Surrogate-model predictions for real and hypothetical materials:

ML-RPBE gives Co₁₃Th₃B₂ (11-20) (P6/mmm) a RPBE ΔE_ads(*C) of 1.2 eV.
ML-RPBE predicts that CuRhSi (121) (Pnma) has a RPBE ΔE_ads(*H) of -0.3 eV.
ML-DFT (r2SCAN) predicts that the (121) surface of Ca3Zn11 (Immm) has an E_ads of CO (r2SCAN) of -0.8 eV.
an ML model of the study of adsorption in HSE06+D4 (starting from r2SCAN+rVV10's structures) gives the (13-3) surface of Cu2TiS3 (Cc) a HSE06-D4 E_ad of H of 0.2 eV.
an ML model of the study of adsorption in HSE06 (starting from r2SCAN+rVV10's structures) predicts that Au₅YSe (001) (P4/mmm) has a HSE06-calculated hydrogen adsorption energy ΔE_H of 0.2 eV.
an ML model of the study of adsorption in HSE06+D4 (starting from r2SCAN's structures) gives Au₁₀AgBa (112) (Pmmm) a HSE06-D4 E_ad of F of -0.6 eV.
an ML model of the study of adsorption in HSE06 (starting from r2SCAN+rVV10's structures) gives Ir₄Ni₄Nd₃ (011) (Immm) a HSE06-calculated hydrogen adsorption energy ΔE_H of -0.9 eV.
ML-BEEF-vdW, on RPBE's structures predicts that Ga₂Ca₂O₇ (111) (Fd-3m) has a BEEF-vdW oxygen adsorption energy E_ads of 1.7 eV.
ML-DFT (r2SCAN) predicts that GaAu₂Sr₂ (001) (C2/m) has a r²SCAN adsorption energy of H of -0.3 eV.
ML-RPBE predicts that CuPdBa₃ (101) (P2₁/m) has a RPBE ΔE_ads(*H) of -0.4 eV.
ML-RPBE predicts that GaCo₂Ge (011) (Pmn2₁) has a RPBE ΔE_ads(*H) of -0.3 eV.
an ML model of the study of adsorption in HSE06+D4 (starting from r2SCAN's structures) gives Ba₂GeTe₄ (10-1) (P2₁/m) an adsorption energy E_ads of CO calculated using HSE06 with the D4 dispersion correction of -0.3 eV.
ML-DFT (r2SCAN) gives RuCa₄O₆ (11-20) (R-3c) an E_ads of OH (r2SCAN) of -0.5 eV.
ML-DFT (r2SCAN) gives Hf₃Al₂N₅ (10-11) (P6₃/mmc) a r²SCAN adsorption energy of S of -3.2 eV.
an ML model of the study of adsorption in HSE06+D4 (starting from r2SCAN's structures) predicts that CaGeB₂O₆ (11-20) (R-3) has an adsorption energy E_ads of NH₃ calculated using HSE06 with the D4 dispersion correction of -1.4 eV.
an ML model of the study of adsorption in HSE06 (starting from r2SCAN's structures) gives Ti₃Ag₅ (221) (Cmmm) a HSE06-calculated oxygen adsorption energy ΔE_O of -2.4 eV.
an ML model of the study of adsorption in HSE06 (starting from r2SCAN's structures) predicts that Be₂GeO₄ (101) (I-42m) has a HSE06-calculated hydrogen adsorption energy ΔE_H of 0.6 eV.
an ML model of the study of adsorption in HSE06 (starting from r2SCAN's structures) predicts that Nb₄FeSe₈ (110) (Pmmm) has a HSE06-calculated hydrogen adsorption energy ΔE_H of -0.3 eV.
ML-RPBE gives the (101) surface of KTa3O8 (Ibam) a RPBE ΔE_ads(*C) of 4.5 eV.
ML-RPBE predicts that HgBSeS (11-20) (R3m) has a RPBE ΔE_ads(*H) of 0.3 eV.
an ML model of the study of adsorption in HSE06 (starting from r2SCAN's structures) gives Ir₂Hf₅Sb (110) (Pma2) a HSE06-calculated oxygen adsorption energy ΔE_O of -3.2 eV.
ML-DFT (r2SCAN) predicts that Mo₃Y₂Ge₄ (001) (P2₁/c) has an E_ads of OH (r2SCAN) of -1.9 eV.
ML-DFT (r2SCAN) gives Pd₃Y₂P₃ (001) (Pmmn) a r²SCAN adsorption energy of H of -0.3 eV.
ML-DFT (r2SCAN) predicts that AlNi₆Fe₃ (113) (P2₁/m) has a r²SCAN adsorption energy of O of -0.7 eV.